Calculated results with some random noise added

[approximate DFT (r2SCAN)] rhombohedral Al2O3 [R-3c, no. 167], interstitial Ni (Ni_i) diffusion, corundum, charge state 0: migration barrier (in all three dimensions) = 1.05 eV
[approximate hybrid DFT (HSE06)] monoclinic HfO2 [P2_1/c, no. 14], Sc–W complex (Sc_Hf–W_Hf): transition level below conduction band (+1/0) = 3.13 eV
[approximate hybrid DFT (HSE06)] 3C-SiC [F-43m], Al on Si's site next to P on Si's site: binding energy (positive if they attract) (Al_Si(-1) + P_Si(+1) → Al_Si–P_Si(0)) = 0.51 eV
[approximate hybrid DFT (HSE06)] bixbyite In2O3, W–Zn complex (W_In–Zn_In) (remark: the host may rearrange around Zn_In(+1)): binding energy (positive if they attract) (Fermi level at the host's own trapped hole's level) = 0.23 eV
[approximate hybrid DFT (HSE06)] HfZrO4 [Pc], Al on Zr's site next to a vacancy of O, an ordered alloy: binding energy (positive if they attract) (between neutral defects) = 3.43 eV
[approximate hybrid DFT (HSE06)] Si, Bi–F complex (Bi_Si–F_i): binding energy (positive if they attract) (Bi_Si(+1) + F_i(+1) → Bi_Si–F_i(+2)) = -0.63 eV
[approximate hybrid DFT (HSE06)] MgO, Sc–vacancy complex (Sc_Mg–V_Mg): binding energy (positive if they attract) (Sc_Mg(+1) + v_Mg(+1) → Sc_Mg–v_Mg(+2)) = 0.03 eV
[approximate DFT (r2SCAN)] MoS2 [P63/mmc], Mg migration by the interstitial mechanism, bulk 2H, charge +2: migration barrier (within the (0 0 1) plane) = 1.08 eV
[approximate DFT (r2SCAN)] hexagonal Si3N4 [P6_3/m, no. 176], interstitial Au (Au_i) diffusion, β-phase, charge state -1: migration barrier (along [0 0 1]) = 0.97 eV
[approximate hybrid DFT (HSE06)] zinc-blende GaAs [F-43m], N on As's site next to Si on Ga's site: binding energy (positive if they attract) (N_As(0) + Si_Ga(+1) → N_As–Si_Ga(+1)) = -0.27 eV
[approximate DFT (r2SCAN)] ZnTe, interstitial vanadium diffusion, charge state 0, unpaired electrons: 3 (remark: The search reached its limit of time before it had tried every likely hop, so a lower path is likelier than usual; In r2SCAN, at the highest saddle, a mostly filled level lies 0.31 eV above the host's conduction edge, so with that method's gap the defect may not hold this charge there; If the spin changes on the way, to 5 unpaired electrons, the barrier in r2SCAN could be as low as 0.73 eV; If the spin changes on the way, to 5 unpaired electrons, the barrier in HSE06 could be as low as 0.82 eV): migration barrier (in all three dimensions) = 0.74 eV
[approximate hybrid DFT (HSE06)] monoclinic ZrO2 [P21/c], Ca on Zr's site next to a vacancy of O (remark: the host may rearrange around Ca_Zr–v_O(+2); a lower state of Ca_Zr–v_O(+2) may be missing; the host may rearrange around Ca_Zr(0)): binding energy (positive if they attract) (Ca_Zr(0) + v_O(+2) → Ca_Zr–v_O(+2)) = 0.82 eV
[approximate hybrid DFT (HSE06)] monoclinic InGaZnO4 [P2/m, no. 10], Al–N complex (Al_Ga–N_O), an ordered alloy: transition level below conduction band (+2/0) = 2.11 eV
[approximate hybrid DFT (HSE06)] rutile GeO2 [P42/mnm], N on O's site next to interstitial H (remark: N_O–H_i(+6) can rearrange into a lower defect; N_O–H_i(+6) may not be converged; the host may rearrange around N_O–H_i(+6); N_O(+5) can rearrange into a lower defect; N_O(+5) may not be converged; the host may rearrange around N_O(+5)): binding energy (positive if they attract) (N_O(+5) + H_i(+1) → N_O–H_i(+6)) = -0.8 eV
[approximate hybrid DFT (HSE06)] cubic Y2O3, Al atom occupying an Y lattice site: transition level above valence band (0/-1) = 5.47 eV
[approximate hybrid DFT (HSE06)] beta-Ga2O3, Si–vacancy complex (Si_Ga–V_O): binding energy (positive if they attract) (between neutral defects) = -1.34 eV
[approximate hybrid DFT (HSE06)] AlN [P63mc], Hf migration by the vacancy mechanism, wurtzite, on Al's site, paired with a vacancy of Al, charge -2: migration barrier (in all three dimensions) = 3.19 eV
[approximate hybrid DFT (HSE06)] tetragonal HfSiO4 [I4_1/amd, no. 141], interstitial Al (Al_i) diffusion, zircon-type, charge state +3: migration barrier (along [0 0 1]) = 0.22 eV
[approximate hybrid DFT (HSE06)] GaN, Mn–N complex (Mn_Ga–N_i): transition level above valence band (0/-1) = 2.53 eV
[approximate DFT (r2SCAN)] tetragonal SnO [P4/nmm, no. 129], interstitial Cr (Cr_i) diffusion, tetragonal, charge state +1, unpaired electrons: 3 (remark: If the spin changes on the way, to 5 unpaired electrons, the barrier in r2SCAN could be as low as 1.24 eV; If the spin changes on the way, to 5 unpaired electrons, the barrier in HSE06 could be as low as 1.06 eV): migration barrier (within the (0 0 1) plane) = 1.84 eV
[approximate DFT (r2SCAN)] cubic Cu2O [Pn-3m, no. 224], interstitial Si (Si_i) diffusion, cuprite, charge state 0 (remark: The search reached its limit of time before it had tried every likely hop, so a lower path is likelier than usual; The lowest form's or the saddle's largest moves, in the smaller cell and then in HSE06, add up to over 0.8 Å, so HSE06's value is less sure): migration barrier (in all three dimensions) = 2.52 eV
[approximate hybrid DFT (HSE06)] tetragonal rutile SnO2, F–vacancy complex (F_O–V_Sn) (remark: F_O–v_Sn can rearrange into a lower defect; v_Sn(-4) may not be converged; v_Sn can rearrange into a lower defect): binding energy (positive if they attract) (Fermi level at the conduction band's bottom) = 3.23 eV
[approximate hybrid DFT (HSE06)] h-BN [P63/mmc], vacancy of N next to interstitial H: transition level above valence band (0/-1) = 5.25 eV
[approximate hybrid DFT (HSE06)] low quartz (SiO2), P–Sn complex (P_Si–Sn_Si): binding energy (positive if they attract) (between neutral defects) = 2 eV